Properties predicted by machine learning for known or invented materials.

ML-HSE06 gives Sr$_{3}$CdTi$_{4}$O$_{12}$ in Im$\bar{3}$m (remark: without LO-TO splitting) a highest zone-center phonon frequency of 812 cm-1.